A fitted model's guesses for possibly hypothetical materials:

rhombohedral La$_2$ZnPbO$_6$ (R3), at 300 K; ML-r2SCAN+U; percent of heat-carrying phonon scattering due to four-phonon processes 13
monoclinic RaMo$_3$O$_6$(PO$_4$)$_2$ (P2$_1$/m), at 300 K; ML-r2SCAN+U; percent of heat-carrying phonon scattering due to four-phonon processes 20
orthorhombic NaS$_3$I (Pmna), at 300 K; ML-r2SCAN+rVV10; percent of heat-carrying phonon scattering due to four-phonon processes 17
rhombohedral Ba$_3$FeRhO$_6$ (R$\bar{3}$c), at 300 K; ML-r2SCAN+U; percent of heat-carrying phonon scattering due to four-phonon processes 4.1
cubic CoSbS (cobalt antimony sulfide) (P2$_1$3), at 300 K; ML-DFT (r2SCAN); percent of heat-carrying phonon scattering due to four-phonon processes 2.6
cubic VSbS (P2$_1$3), at 300 K; ML-DFT (r2SCAN); percent of heat-carrying phonon scattering due to four-phonon processes 3.7
Ca2CdO3 (Fddd), at 300 K; ML-DFT (r2SCAN); percent of heat-carrying phonon scattering due to four-phonon processes 8
monoclinic K$_2$FeF$_5$ (C2/c), at 300 K; ML-r2SCAN+U; percent of heat-carrying phonon scattering due to four-phonon processes 24
KTl(SH)2 (I4/m), at 300 K; ML-DFT (r2SCAN); percent of heat-carrying phonon scattering due to four-phonon processes 22
Ba10Ra2Se3S9 (P21), at 300 K; ML-r2SCAN+rVV10; percent of heat-carrying phonon scattering due to four-phonon processes 6
trigonal LaPbSbO$_6$ (P312), at 300 K; ML-DFT (r2SCAN); percent of heat-carrying phonon scattering due to four-phonon processes 4.5
hexagonal CsAlCr$_3$SiSe$_6$ (P6$_3$/m), at 300 K; ML-r2SCAN+rVV10; percent of heat-carrying phonon scattering due to four-phonon processes 11